Machine-learning estimates for real and hypothetical materials (not first-principles results)

When Ca2In2S6 in P21/c is calculated with ML-r²SCAN, the static dielectric constant is 15.4.

When Sc2Si2O7 in No. 11 is calculated with ML-HSE06, the static dielectric constant is 10.4.

When Zr3Mn3Sn2O14 in Amm2 is calculated with ML-r2SCAN+U and HSE06, the static dielectric constant is 19.5.

When Sr3P4 in Fdd2 is calculated with ML-r²SCAN, the static dielectric constant is 14.7.

When Ca2PtIrO6 in No. 143 is calculated with ML-r2SCAN and HSE06, the static dielectric constant is 15.1.

When MnS6F2 in C2/m is calculated with ML-r2SCAN+rVV10 and HSE06, the static dielectric constant is 6.9.

We ran ML-r²SCAN on Al4Ga2As3P3 in No. 15 and found that its static dielectric constant is 10.8.

We ran ML-r²SCAN on BaCaGa4O8 in No. 4 and found that its static dielectric constant is 10.8.

When Rb2Ti12O25 in No. 1 is calculated with ML-HSE06, the static dielectric constant is 31.2.

When Pr2Ta2O7F2 in No. 12 is calculated with ML-r²SCAN, the static dielectric constant is 22.6.

We ran ML-r²SCAN on CuGaSiSe4 in No. 82 and found that its static dielectric constant is 9.6.

When K2CaV2O7 in No. 2 is calculated with ML-r²SCAN, the static dielectric constant is 8.1.